hexagonal Hf₁₂Ca₃C₈ (P6₃/mcm)
functional: ML-r²SCAN
maximum Drude plasma frequency: 2.81 eV

orthorhombic VNb₁₁ (Immm)
functional: ML-r²SCAN
C66: 22.6 GPa

orthorhombic PtRh₂Ir₂ (Immm)
functional: ML-r²SCAN
reflectance at 650 nm: 80.2 %

tetragonal Ti₅Al₂Au (I4/mmm)
functional: ML-r²SCAN
maximum Drude plasma frequency: 2.93 eV